Estimated by a model fitted to DFT

formula; theory; remark; ideal work of separation [J/m^2]
film of Hf(0001) [P6₃/mmc] on Co₂MnGe(110) [Fm3̄m]; estimated r²SCAN+rVV10; -; 4.5
film of Ir₂Si(100) [Pnma] on NbAs(001) [I4₁md]; estimated r²SCAN+rVV10; -; 5.3
film of NaBiO₃(0001) [R3̄] on ScAl₃N₄(010) [Cm] [wurtzite (11-20)]; estimated r²SCAN+rVV10; -; 1.2
film of WC(101̄0) [P6̄m2] on Pd₄S(100) [P4̄2₁c]; estimated r²SCAN+rVV10; -; 3.5
F-43m TiPtGe(110) on P42/nmc ZrO2(100); estimated r²SCAN+rVV10; -; 2
film of Ag(111) [Fm3̄m] on CoGe₂(201) [Cmce]; estimated r²SCAN+rVV10; -; 1.9
film of MoSi₂(001) [I4/mmm] on RbLaSe₂(101̄4) [R3̄m]; estimated r²SCAN+rVV10; this method failed a lab check: work of separation; 0.8
BaWO₄(101) (scheelite type) covered by CoAl(110); estimated r²SCAN+rVV10; this method failed a lab check: a work of adhesion's change between two substrates; 0.5